Estimates for ideal, clean interfaces

We ran ML-r²SCAN+rVV10 on NbO(100) on top of LaRh₂(100) and found that its work of separation per unit area is 3.58 J/m².
When VN(100) on top of Ag₂SO₄(111) is calculated with ML-r²SCAN+rVV10 (remark: this method failed a lab check: work of separation), the work of separation per unit area is 0.84 J/m².
When P63/mmc C(0001) on P4/nmm CuMnAs(100) is calculated with ML-r²SCAN+rVV10, the work of separation per unit area is 0.39 J/m².
We ran ML-r²SCAN+rVV10 on Sc₃InN(110) on top of Ta₃S₂(010) and found that its work of separation per unit area is 1.73 J/m².
We ran ML-r²SCAN+rVV10 on ZrSi(010) on top of AlP(100) (remark: this method failed a lab check: work of separation) and found that its work of separation per unit area is 1.94 J/m².
When TiRu(110) on top of TaSe₃(001) is calculated with ML-r²SCAN+rVV10, the work of separation per unit area is 2.44 J/m².
We ran ML-r²SCAN+rVV10 on Pca21 ZrO2(210) on Fm-3m RbI(110) and found that its work of separation per unit area is 0.62 J/m².
We ran ML-r²SCAN+rVV10 on Mo(100) on top of BaF₂(110) (remark: this method failed a lab check: work of separation) and found that its work of separation per unit area is 0.93 J/m².
We ran ML-r²SCAN+rVV10 on Pa-3 CuS2(100) on F-43m InP(100) (remark: this method failed a lab check: work of separation) and found that its work of separation per unit area is 1.65 J/m².
We ran ML-r²SCAN+rVV10 on I4/mcm CoSn2(110) on Fd-3m HfW2(110) and found that its work of separation per unit area is 4.14 J/m².
When I4/mmm MoSi2(110) on Pca21 CoAsS(010) is calculated with ML-r²SCAN+rVV10 (remark: this method failed a lab check: work of separation), the work of separation per unit area is 1.83 J/m².
We ran ML-r²SCAN+rVV10 on VP(101̄0) on top of Ba₂BiSbO₆(011̄2) (remark: this method failed a lab check: work of separation) and found that its work of separation per unit area is 1.12 J/m².
When RuTe₂(110) on top of ErAuSn(110) is calculated with ML-r²SCAN+rVV10, the work of separation per unit area is 2.07 J/m².
We ran ML-r²SCAN+rVV10 on Ag(110) on top of AlF₃(0001) (remark: this method failed a lab check: work of separation) and found that its work of separation per unit area is 0.28 J/m².
When Pnma SrRuO3(010) on Pm-3m NiAl(110) is calculated with ML-r²SCAN+rVV10, the work of separation per unit area is 2.7 J/m².
We ran ML-r²SCAN+rVV10 on Fm-3m Al(111) on P-3m1 BaMg2Sb2(0001) (remark: this method failed a lab check: work of separation) and found that its work of separation per unit area is 0.86 J/m².
When SrHg(110) on top of Nd₂O₂S(0001) is calculated with ML-r²SCAN+rVV10 (remark: this method failed a lab check: work of separation), the work of separation per unit area is 0.79 J/m².
When Sn(100) on top of Zr₅Al₃C(101̄0) is calculated with ML-r²SCAN+rVV10, the work of separation per unit area is 2.25 J/m².
When SrPd₂(111) on top of TiSe₂(0001) is calculated with ML-r²SCAN+rVV10, the work of separation per unit area is 1.49 J/m².
When FeSe₂(001) on top of RbAgO(110) is calculated with ML-r²SCAN+rVV10, the work of separation per unit area is 0.47 J/m².
When Pm-3m SrMg(100) on P4/nmm LaOBr(001) is calculated with ML-r²SCAN+rVV10 (remark: this method failed a lab check: work of separation), the work of separation per unit area is 0.4 J/m².
We ran ML-r²SCAN+rVV10 on P4/nmm ZrSiSe(001) on Pm-3n V3Sb(111) and found that its work of separation per unit area is 1.57 J/m².
When YRh₂(110) on top of Cs₂PtCl₆(100) is calculated with ML-r²SCAN+rVV10 (remark: this method failed a lab check: work of separation), the work of separation per unit area is 0.62 J/m².
When PrPt₂(111) on top of CsICl₂(011̄2) is calculated with ML-r²SCAN+rVV10 (remark: this method failed a lab check: work of separation), the work of separation per unit area is 2.09 J/m².
We ran ML-r²SCAN+rVV10 on GdGaO₃(001) on top of SnNb₂O₆(100) and found that its work of separation per unit area is 0.53 J/m².
When Pm-3m SmRh(111) on P63/mcm Zr5Al3C(0001) is calculated with ML-r²SCAN+rVV10, the work of separation per unit area is 3.73 J/m².
When YB₁₂(111) on top of SrMg₂Sb₂(0001) is calculated with ML-r²SCAN+rVV10 (remark: this method failed a lab check: work of separation), the work of separation per unit area is 1.65 J/m².
We ran ML-r²SCAN+rVV10 on LaZn₅(101̄0) on top of YP(100) and found that its work of separation per unit area is 1.54 J/m².
When P-3m1 PtTe2(0001) on Pm-3m TmTl(110) is calculated with ML-r²SCAN+rVV10, the work of separation per unit area is 1.42 J/m².
We ran ML-r²SCAN+rVV10 on Pm-3m TbHg(100) on P63/mmc Nd(0001) and found that its work of separation per unit area is 2.26 J/m².
When Co₂FeAl(110) on top of SiO₂(100) [P4₁2₁2] is calculated with ML-r²SCAN+rVV10 (remark: this method failed a lab check: work of separation), the work of separation per unit area is 2.32 J/m².
We ran ML-r²SCAN+rVV10 on CuS(0001) on top of SrSn(001) and found that its work of separation per unit area is 1.3 J/m².